# Output of a DFT surrogate for real and hypothetical materials (not calculations)

We ran ML-DFT (r2SCAN) on monoclinic cesium sodium gallium oxide (Cs₂Na₃GaO₄) [C2/c] and found that its effective mass of holes is 10.3 mₑ.
We ran ML-r2SCAN+rVV10 with HSE06 band edges on GaAs(110)/CsGeI₃(11-20) and found that its valence-band offset (GaAs minus CsGeI₃) is 0.25 eV.
When the GaSb/In₀.₄₃₇₅Al₀.₃₇₅Ga₀.₁₈₇₅As₀.₇₅Sb₀.₂₅ interface on a (001) GaSb substrate is calculated with ML-HSE06 + SOC (remark: this method failed a lab check), the valence-band offset (GaSb minus In₀.₄₃₇₅Al₀.₃₇₅Ga₀.₁₈₇₅As₀.₇₅Sb₀.₂₅) is 0.45 eV.
We ran ML-DFT (r2SCAN) on cubic Cu-In-Sn compound Cu₂In₃Sn [Pn-3m] and found that its bulk modulus B is 69 GPa.
We ran ML-DFT (r2SCAN) on Cu2Ta4O11 [C2221] and found that its static dielectric constant κ is 55.7.
When monoclinic Sc-Li compound Sc₁₀Li₉ [C2/c] is calculated with ML-DFT (r2SCAN), the shear modulus is 18.1 GPa.
When rhombohedral yttrium magnesium hafnium oxide (Y₂MgHfO₆) [R3] is calculated with ML-hybrid DFT (HSE06), the optical permittivity ε_opt is 3.67.
When amorphous Ge₄₂In₃₈S₂₀ is calculated with ML-DFT (r2SCAN) (remark: a learned potential made the glass), the static dielectric constant ε_0 is 26.9.
When monoclinic BiVSbO₆ [C2/c] is calculated with ML-r2SCAN+U, the effective mass of holes is 3.4 mₑ.
When an isolated Hf impurity in hexagonal Ta [P6₃/mmc] is calculated with ML-DFT (r2SCAN), the E_sol relative to the pure solute element is 0.34 eV.
We ran ML-HSE06 + SOC on ZnSe/In0.625Ga0.375P on GaAs(001) (remark: this method failed a lab check) and found that its conduction-band offset (In₀.₆₂₅Ga₀.₃₇₅P minus ZnSe) is -0.12 eV.
We ran ML-DFT (r2SCAN) on orthorhombic V-W-Mo compound VWMo₆ [Cmmm] and found that its bulk modulus B is 273 GPa.